# Predictions of a model fitted to DFT for known or invented materials (not simulated directly)

When YScCu [P4/nmm] is calculated with ML-GGA-PBEsol, the predicted bandgap energy is 0.00 eV.